Surrogate-model predictions

cubic FeRh (110)/trigonal BaMg2Sb2 (0001) was studied in estimated r2SCAN+rVV10 (remark: this method failed a lab check: work of separation), where its W_sep equals 1.76 J/m2.
orthorhombic IrSi (101)/monoclinic AsS2 (100) was studied in estimated r2SCAN+rVV10 (remark: this method failed a lab check: work of separation), where its W_sep equals 1.55 J/m2.